Rough figures, taken from calculations and perturbed at random.

In the case of a nearest-neighbor S_N–Si_Al pair in aluminum nitride, the association energy (neutral pair from neutral constituents, positive = bound) from approximate HSE06 is 1.18 eV.
We report the approximate r2SCAN+rVV10 unrelaxed work of adhesion for the TiS2/1L-WSSe (S side down) junction as about 0.83 J/m².
For the association energy (V_O× + V_O• -> (V_O–V_O)•, positive = bound) of a nearest-neighbor V_O–V_O pair in hafnium silicate (I4_1/amd), approximate r²SCAN yields about 1.44 eV.
The approximate HSE06 result for the association energy (neutral pair from neutral constituents, positive = bound) of C on Si's site next to N on O's site in alpha-quartz SiO2 (P3221) is about 0.9 eV.
The approximate HSE06 change in the band offsets of In0.5Al0.5As relative to InP for the Fe-on-Al or Fe-on-In substitutional defect at the interface of In0.5Al0.5As on (001) InP (impurity sheet density 1.43×10¹⁴ cm⁻²) is -0.02 eV.
Our approximate r2SCAN+rVV10 estimate of the work of separation W_sep for TiSb2 (110)/NdOCl (001) (remark: this method failed a lab check: work of separation) is 0.3 J/m².
The approximate r2SCAN+rVV10 with HSE06 band edges value of the valence band offset (GaS relative to InOBr) for InOBr on GaS (remark: this method failed a lab check: barrier for holes) is 1.0 eV.
For MgTe2O5 (001) covered by NbFeSb (110), the approximate r2SCAN+rVV10 with HSE06 band edges conduction band offset (NbFeSb relative to MgTe2O5) is about -1.33 eV.
